Approximate values from a learned model for known or invented materials:

When Nb₂Cd (I4/mmm, no. 139) is calculated with ML-r2SCAN, the bulk modulus is 134 GPa. When LuUCu2Ga2 (P-3m1) is calculated with ML-r2SCAN, the bulk modulus is 95 GPa. When Ba₂Ra₂Zr₂NpUO₁₂ (R3m, no. 160) is calculated with ML-r2SCAN, the bulk modulus is 136 GPa. When ZrTiPb₄O₁₀ (I4̄m2, no. 119) is calculated with ML-r2SCAN+rVV10, the bulk modulus is 139 GPa. When Cu₁₂SiSb₃ (Cmmm, no. 65) is calculated with ML-r2SCAN, the bulk modulus is 121 GPa. We ran ML-r2SCAN on RhCl₈In₄ (I4/mmm, no. 139) and found that its bulk modulus is 20.7 GPa. When filled skutterudite SrCo₄Sb₁₂ is calculated with ML-r2SCAN, the bulk modulus is 85 GPa. When Gd₁₀Si₈O₃ (P6/mmm, no. 191) is calculated with ML-r2SCAN, the bulk modulus is 97 GPa. We ran ML-r2SCAN on Mg2Ti3Pd23 (R-3m) and found that its bulk modulus is 174 GPa. When Ca₂In₄Ge₂IrPd₈ (P3̄m1, no. 164) is calculated with ML-r2SCAN, the bulk modulus is 103 GPa. We ran ML-r2SCAN on Mn2FeAlN (P4/mmm) and found that its bulk modulus is 135 GPa. When NpV₂PoO₈ (Cm, no. 8) is calculated with ML-r2SCAN+U, the bulk modulus is 94 GPa. We ran ML-r2SCAN+rVV10 on TiGe₃ (R3̄m, no. 166) and found that its bulk modulus is 97 GPa. We ran ML-r2SCAN on Hf₃Ta₂Al₃Mo₃W₅ (C2, no. 5) and found that its bulk modulus is 206 GPa. We ran ML-r2SCAN on Na₂NbH₆ (P6̄2m, no. 189) and found that its bulk modulus is 44.4 GPa. We ran ML-r2SCAN+U+rVV10 on C₁₄H₂₈CoNa₂O₂₀ (P1̄, no. 2) and found that its bulk modulus is 26.0 GPa. We ran ML-PBEsol on Sr₂Zn₁₄Ga₃Ni₄₅Sn₁₀ (Pm, no. 6) and found that its bulk modulus is 149 GPa. We ran ML-r2SCAN on ZnInSn₄Ir₂N (P4/mmm, no. 123) and found that its bulk modulus is 118 GPa. When Tl₃NbO₄ (Imm2, no. 44) is calculated with ML-r2SCAN, the bulk modulus is 20.9 GPa. We ran ML-r2SCAN on Li₄Ca₂Cd₂Te₃Se₃ (P2/m, no. 10) and found that its bulk modulus is 35.3 GPa. We ran ML-r2SCAN on MgNpO4 (Cmcm) and found that its bulk modulus is 106 GPa. When zinc fluoride (ZnF₂) (P4₁2₁2, no. 92) is calculated with ML-r2SCAN, the bulk modulus is 79 GPa. We ran ML-r2SCAN on Mn₄Zn₄Ag₄P₃Au (P1, no. 1) and found that its bulk modulus is 90 GPa. We ran ML-r2SCAN on Y₃ScNi₄ (Pmm2, no. 25) and found that its bulk modulus is 83 GPa.